Q: What does ML-r2SCAN give for V_Pt⁰ in ThPt₅Cd [P4/mmm]?
A: The change in total cell magnetization due to one vacancy is 0.001 μB.

Task: estimate the ML-r2SCAN result for Ti₂CoPd₄Al [R3̄m].
Answer: universal anisotropy index A^U 3.2